Q: What does ML-r²SCAN give for ZnRh4Cl3 (P4/mmm)?
A: The ħω_p is 3.1 eV.

Q: What does ML-r2SCAN+rVV10 with HSE06 band edges give for a Rh(001) coating on KCl(110) (rock salt type)?
A: The n-type SBH is 2.6 eV.

Q: What does ML-r2SCAN+rVV10 give for TiAl(101) on K-ended KMgF3(001) (cubic perovskite structure) (remark: this method failed a lab check)?
A: The ideal work of separation (W_sep) is 0.4 J m-2.

Task: estimate the ML-r2SCAN with HSE06 band edges result for ZnSe(110) covered by TaNi2Ga (remark: this method failed a lab check).
Answer: n-type SBH 0.9 eV

Task: estimate the ML-r2SCAN+rVV10 with HSE06 band edges result for Pb2ZrTiO6(100) [perovskite (110)] on a Na2PtO2(001) substrate.
Answer: valence band offset ΔEv (positive if lower in Na2PtO2) -1.1 eV

Task: estimate the ML-r2SCAN+rVV10 with HSE06 band edges result for an Ag(111) coating on KTaO3(110) (cubic perovskite type).
Answer: n-type SBH -0.4 eV

Q: What does ML-r2SCAN+rVV10 give for a film of SrZrN2(10-14) on Bi2O2Se(112), lattice match 3 (remark: this method failed a lab check)?
A: The separation work is 1.1 J m-2.

Q: What does ML-r²SCAN give for SiO2/HfO2 (amorphous, oxide dipole layer with Pa/Y = 75/25) (remark: a learned potential made the glass; this method failed a lab check; the HfO2 is largely crystalline)?
A: The ΔVt is -0.18 V.

Task: estimate the ML-HSE result for BaLaTa2O3N3 (P1).
Answer: high-frequency dielectric constant ε∞ 6.5

Task: estimate the ML-r²SCAN result for CrMo2 (P-3m1).
Answer: E_form 0.1 eV per atom

Q: What does ML-r2SCAN+rVV10 give for Ca3Fe2O6 (P2_1)?
A: The E_form is -2.6 eV per atom.

Q: What does ML-HSE06 with spin–orbit coupling give for the AlGaP (Al fraction 0.75)/AlAsP (P fraction 0.6875) heterojunction, (110) orientation, at the in-plane lattice constant of Zn0.875Mg0.125S (remark: this method failed a lab check)?
A: The conduction band offset ΔEc (positive if lower in Al0.75Ga0.25P) is -0.2 eV.